Machine-learning estimates, not calculations

HfO2 in Pca21, Se on O's site next to Se on O's site
functional: ML-predicted HSE06
fixed-charge binding energy (q = +2): 1.32 eV